Wherever a method is named below, the value is a machine-learned estimate of what it would give, not a calculation or measurement. Some random noise has been added.

Within the estimated r2SCAN approximation, the bulk-to-interface transfer energy (dopant energy at the best interface site minus that in the semiconductor) for a single P atom replacing Ge at the interface that Ge(110) forms with Ni2Si (remark: an idealized interface) takes the value -1.4 eV.
The estimated r2SCAN result for the segregation energy (energy change on moving the dopant from inside the semiconductor to its most stable interface site) of one vanadium atom in an interstitial position placed at the Y-on-SiGe(001) interface (remark: an idealized interface) is -1.8 eV.
The interfacial segregation energy (energy at the preferred interface site, taking the semiconductor interior as zero) that estimated r2SCAN assigns to interstitial C at the interface between amorphous Al0.6Hf0.4O1.7 and SiGe(001) (remark: an idealized interface; a learned potential made the glass) is about -0.7 eV.
For the interface segregation energy of interstitial Mn sitting between the ZrSi film and the Si(110) surface (remark: an idealized interface), estimated r2SCAN yields -3.0 eV.
Our estimated r2SCAN estimate of the solute segregation energy (energy with the dopant at its preferred interface site less that with it in the semiconductor) for Mg occupying one Ge site at the boundary between Ge(111) and a film of Sn (remark: an idealized interface) is -1.14 eV.
This section concerns the In-on-Si substitution at the interface between amorphous Ho2Si2O7 and Si(001) (remark: an idealized interface; a learned potential made the glass), whose segregation energy per atom (most stable interface position minus a position inside the semiconductor) in estimated r2SCAN is about -0.33 eV.
Going by estimated r2SCAN, the segregation energy per dopant atom for a single Ti interstitial at the amorphous Zr0.9Al0.1O1.95/Si(001) interface (remark: an idealized interface; a learned potential made the glass) should be -0.3 eV.
For reference, the estimated r2SCAN best-site segregation energy (interface minus semiconductor interior) for the ZrAg/Si(001) interface with the P_Si substitutional defect (remark: an idealized interface) is about -2.3 eV.
The interfacial segregation energy obtained with estimated r2SCAN for B on a host lattice site in the interfacial region of Hf2Cu/Ge(001) (remark: an idealized interface) is -1.3 eV.
Note on a substitutional Te atom at the interface of Ta on Si(110) (remark: an idealized interface): segregation energy (negative when the best interface site is more stable than a site inside the semiconductor) with estimated r2SCAN is -1.39 eV.
